Surrogate-model predictions for materials that may not exist (not calculations):

[ML-r2SCAN+U] Ca2CoGe2O7 in P-421m (remark: without LO-TO splitting): highest-frequency Γ mode without LO–TO splitting = 855 cm^-1
[ML-r2SCAN meta-GGA] CaMg2AsP in #156: bulk elastic modulus = 58 GPa